# Estimates from a network trained on simulations for real and hypothetical materials (not calculations)

1. Ca3Ir4Ge4 [Immm]: ML-r2SCAN meta-GGA interband imaginary permittivity ε″ at 1.5 eV 23
2. Sc9Co5Ge8 [Immm]: ML-r2SCAN meta-GGA interband imaginary permittivity ε″ at 1.5 eV 22
3. ZrAgGa2 [P4/mmm]: ML-r2SCAN meta-GGA interband imaginary permittivity ε″ at 1.5 eV 18
4. MoCoIr [P6_3/mmc]: ML-r2SCAN meta-GGA interband imaginary permittivity ε″ at 1.5 eV 45